Values estimated by a neural network.

KTa0.25Nb0.75O3/K0.5Ag0.5Ta0.5Nb0.5O3 heterostructure (substrate: SrTiO3(001))
functional: an ML model of a dielectric-dependent hybrid with spin–orbit coupling
remark: this method failed a lab check
electron barrier from the first layer into the second: 0.30 eV

lead metastannate/silver tantalate heterostructure (substrate: PbSn0.5Ti0.5O3(001))
functional: an ML model of a dielectric-dependent hybrid with spin–orbit coupling
remark: this method failed a lab check
electron barrier from the first layer into the second: 0.19 eV

PbHf0.75Sn0.25O3/Y0.5Bi0.5Al0.25Sc0.75O3 heterostructure (substrate: PbHf0.75Ti0.25O3(001))
functional: an ML model of a dielectric-dependent hybrid with spin–orbit coupling
remark: this method failed a lab check
electron barrier from the first layer into the second: 0.73 eV

Ba0.5Pb0.5TiO3/KTaO3 on KTaO3(001)
functional: an ML model of a dielectric-dependent hybrid with spin–orbit coupling
remark: this method failed a lab check
electron barrier from the first layer into the second: 0.25 eV

YInO3/Ba0.5Sr0.5GeO3 on LaGa0.75Sc0.25O3(001)
functional: an ML model of a dielectric-dependent hybrid with spin–orbit coupling
remark: this method failed a lab check
electron barrier from the first layer into the second: -3.16 eV

PbHf0.25Ti0.75O3/SrHfO3 on PbTiO3(001)
functional: an ML model of a dielectric-dependent hybrid with spin–orbit coupling
remark: this method failed a lab check
electron barrier from the first layer into the second: 2.51 eV

potassium tantalate/silver tantalate heterostructure (substrate: La0.5Y0.5ScO3(001))
functional: an ML model of a dielectric-dependent hybrid with spin–orbit coupling
remark: this method failed a lab check
electron barrier from the first layer into the second: 0.15 eV

calcium metagermanate/strontium titanate heterostructure (substrate: LaAlO3(001))
functional: an ML model of a dielectric-dependent hybrid with spin–orbit coupling
remark: this method failed a lab check
electron barrier from the first layer into the second: -0.18 eV

La0.5Bi0.5InO3/Ba0.5Sr0.5Zr0.25Ti0.75O3 heterostructure (substrate: SrSnO3(001))
functional: an ML model of a dielectric-dependent hybrid with spin–orbit coupling
remark: this method failed a lab check
electron barrier from the first layer into the second: -1.17 eV

K0.5Na0.5NbO3/PbTiO3 on CaZrO3(001)
functional: an ML model of a dielectric-dependent hybrid with spin–orbit coupling
remark: this method failed a lab check
electron barrier from the first layer into the second: 0.35 eV

PbZr0.5Ge0.5O3/NaSbO3 on LaAlO3(001)
functional: an ML model of a dielectric-dependent hybrid with spin–orbit coupling
remark: this method failed a lab check
electron barrier from the first layer into the second: -1.05 eV

silver antimonate/K0.5Na0.5NbO3 heterostructure (substrate: SrTiO3(001))
functional: an ML model of a dielectric-dependent hybrid with spin–orbit coupling
remark: this method failed a lab check
electron barrier from the first layer into the second: 1.52 eV